Au2La (P6/mmm, No. 191), La–Au exchange defect, charge: 0 by ML-r²SCAN → formation energy of a pair of neighbouring anti-site defects 3.27 eV
InAs1−xPx (x = 0.25)/In0.375Al0.625As0.875Sb0.125 heterojunction (substrate: InP(110)) by ML-HSE06 + SOC (remark: this method failed a lab check) → valence band discontinuity ΔEv (positive if higher in InAs0.75P0.25) 0.17 eV
ZnSe/Zn0.8125Cd0.1875S0.0625Se0.9375 heterojunction (substrate: InP(001)) by ML-HSE06 + SOC (remark: this method failed a lab check) → conduction band discontinuity ΔEc (positive if higher in Zn0.8125Cd0.1875S0.0625Se0.9375) -0.15 eV
Ge4S3Se (P-1, No. 2), Cl_Se by an ML model of the study of a defect (r2SCAN+rVV10, against HSE06's band edges) (remark: further charges may be stable) → E_f(defect) at EF = (EV + EC)/2 for the most favorable chemical potentials 0.80 eV
Ag3NaS8Sc4 (R-3m, No. 166) by ML-r²SCAN → predicted VBM–CBM gap 1.49 eV
P-62m TaN(11-20) on C2/c Y2SiO5(20-1) by ML-r2SCAN+rVV10 with HSE06 band edges (remark: this method failed a lab check) → Schottky barrier Φn 3.56 eV
amorphous Hf48Nb46Ti6 oxynitride with 7% N by ML-r2SCAN+rVV10 (remark: a learned potential made the glass) → E_form -3.16 eV per atom
Cu2MgSnTe4 (I-42m, No. 121), T = 300 K by ML-r2SCAN+rVV10 → κL (isotopically pure) 6.2 W/(m·K)
H4O9Si2V3 (P31m, No. 157) by ML-r²SCAN → modulus of rigidity 32.3 GPa
NaO6RhSi2 (C2/c, No. 15) by ML-r²SCAN → ΔHf -2.35 eV per atom
amorphous Si20Sb16Se49Te15 by ML-r2SCAN+rVV10 (remark: a learned potential made the glass) → gravimetric density 4.24 g cm⁻³
CsF2Tl (P213, No. 198) by ML-r²SCAN → predicted VBM–CBM gap 4.13 eV
a-Hf0.8Al0.2O1.16N0.5/WSe2 monolayer interface by ML-r2SCAN with hybrid band edges (remark: a learned potential made the glass; this method failed a lab check) → conduction band discontinuity ΔEc (positive if higher in Hf0.8Al0.2O1.16N0.5) 1.24 eV
crystalline Nb3Ir on amorphous Al2O3 by ML-r²SCAN (remark: a learned potential made the glass) → work per unit area to separate the interface without relaxation 3.01 J m-2
strontium nitrate (Pa-3, No. 205), Y_Sr by ML-HSE06 (remark: further charges may be stable) → (+1/0) defect level above the top of the valence band 4.43 eV
magnesium chromate (I4122, No. 98) by ML-r2SCAN+U and HSE06 → electronic contribution to the dielectric constant 3.34
Cs6NiS8Si2 (P-1, No. 2) by ML-r2SCAN+rVV10 → mh* 21.0 m0
a-Ta2O5/WS2 monolayer interface by ML-r2SCAN with hybrid band edges (remark: a learned potential made the glass; this method failed a lab check) → conduction band discontinuity ΔEc (positive if higher in Ta2O5) 0.65 eV
Ba3O12SrTc2Ti2 (Pn-3m, No. 224) by ML-r²SCAN → bulk modulus B0 188 GPa
BiGaSeZn (P3m1, No. 156), V_Ga^{0}, in the gallium-rich limit by ML-r²SCAN → formation energy E_f 1.40 eV
Co6Mo5W12 (I4/mmm) by ML-r²SCAN → ΔHf 0.07 eV per atom
SiO2/HfO2 (amorphous, oxide dipole layer with V/Nb = 75/25) by ML-r²SCAN (remark: a learned potential made the glass; this method failed a lab check; the HfO2 is largely crystalline) → ΔVth -0.245 V
ammonium azide (Pmna, No. 53) by ML-r²SCAN → modulus of rigidity 10.2 GPa
F-43m GaAs(110) with a Pnma Ba3GeO(010) overlayer by ML-r2SCAN+rVV10 (remark: this method failed a lab check) → separation work 1.03 J m-2
amorphous hafnium lanthanum yttrium oxide (Hf0.51La0.41Y0.08O1.755) by ML-r2SCAN+rVV10 (remark: a learned potential made the glass) → gravimetric density 7.68 g cm⁻³
AlxGa1−xAs (x = 0.3125)/AlxGa1−xAs (x = 0.75) heterojunction (substrate: GaAs(001)) by ML-HSE06 + SOC (remark: this method failed a lab check) → conduction band discontinuity ΔEc (positive if higher in Al0.75Ga0.25As) -0.02 eV
HfGe2O6 (C2/c), (110) surface, from the bulk band edges by ML-r²SCAN → ionization potential 7.92 eV
iridium monosilicide (Pnma, No. 62), (011) surface plane by an ML model of the study of adsorption in HSE06 (starting from r2SCAN's structures) → adsorption energy E_ads of CO calculated with the HSE06 hybrid functional -1.33 eV
HgZn3TeSe3 (R3m) by ML-r2SCAN+rVV10 → ΔHf -0.60 eV per atom
LaLiSe2 (R-3m, No. 166), N_Se by ML-r2SCAN+rVV10 with HSE06 band edges (remark: further charges may be stable) → (0/-1) defect level above the top of the valence band 0.51 eV
amorphous Si27.4Sc5.6Al4.1O50.4N12.6 by ML-r²SCAN (remark: a learned potential made the glass) → predicted gap with tail states 3.41 eV
IrLuSn (P-62m, No. 189) by ML-r²SCAN → unscreened plasma frequency 3.58 eV